Formula & Symmetry & Case & Theory & Remark & Result \\
\hline
MgCd2S3 & Cmc21 & Pr on Mg's site, in the growth that favours it most & ML-r2SCAN+rVV10 with HSE06 band edges & further charges may be stable & midgap formation energy 0.58 eV \\
monoclinic C₆H₅ON₂Cl & P2₁/c, #14 & B_C center & an ML model of the study of a defect (r2SCAN+rVV10, against HSE06's band edges) & further charges may be stable & defect formation energy E_f (EF at midgap, most favorable chemical potentials) 2.61 eV \\
ZnBe3Se4 & P-43m & N on Se's site, in the growth that favours it most & ML-r2SCAN with HSE06 band edges & further charges may be stable & midgap formation energy 1.31 eV \\
Sr2PN3 & Cmcm & N vacancy & an ML model of the study of a defect (r2SCAN, against HSE06's band edges) & further charges may be stable & defect formation energy E_f (EF at midgap, most favorable chemical potentials) 0.90 eV \\
tetragonal CdMgK₂As₂ & P4̄m2, #115 & Cdᵢ center, optimal growth conditions for forming the defect & ML-r2SCAN+rVV10 with HSE06 band edges & further charges may be stable & midgap formation energy 1.99 eV \\
CaGe2O5 & P-1 & interstitial H, in the growth that favours it most & ML-r2SCAN with HSE06 band edges & further charges may be stable & midgap formation energy 0.30 eV \\
trigonal AlSiSe₃ & P3̄1m, #162 & Sb_Se center, optimal growth conditions for forming the defect & ML-r2SCAN+rVV10 with HSE06 band edges & further charges may be stable & midgap formation energy 1.68 eV \\
rhombohedral PdZnF₆ & R3̄, #148 & O_F center, optimal growth conditions for forming the defect & ML-r2SCAN with HSE06 band edges & further charges may be stable & midgap formation energy 2.36 eV \\
tetragonal B₇RhSe₃ & I4̄2d, #122 & V_Se center, optimal growth conditions for forming the defect & ML-r2SCAN with HSE06 band edges & further charges may be stable & midgap formation energy 3.36 eV \\
orthorhombic barium nitridoborate & Pnnm, #58 & Si_B center, optimal growth conditions for forming the defect & ML-r2SCAN with HSE06 band edges & further charges may be stable & midgap formation energy 2.06 eV \\
Th2Se5 & Pbcn & Br on Se's site, in the growth that favours it most & ML-r2SCAN with HSE06 band edges & further charges may be stable & midgap formation energy 1.00 eV \\
orthorhombic MgCa₃O₄ & Cmmm, #65 & Li_Mg center, optimal growth conditions for forming the defect & ML-r2SCAN with HSE06 band edges & further charges may be stable & midgap formation energy -0.87 eV \\